## Ca4Fe6O13 [Iba2]
ML-r2SCAN+U results
bulk modulus B: 138 GPa

## TmNiSn [I-4]
ML-r²SCAN results
bulk modulus B: 99 GPa

## CaP7 [P21/c]
ML-r²SCAN results
high-frequency dielectric constant ε_∞: 9.7

## C8H7HoO9 [P-1]
ML-r2SCAN+rVV10 results
CBM effective mass: 4.8 m₀

## crystalline Ta3IrC4–a-ZrO2 interface
ML-r²SCAN results
remark: a learned potential made the glass
rigid work of separation: 2.00 J m⁻²

## Ba3TiO4 [Fm-3m]
ML-r²SCAN results
intrinsic resistivity at 300 K: 64 μΩ·cm

## BaBe(PO4)F [Cc]
ML-r2SCAN+rVV10 results
ΔH_f: -3.23 eV/atom

## Cu2Li5(107) surface [I4/mmm]
ML-r²SCAN results
γ_surf: 0.67 J m⁻²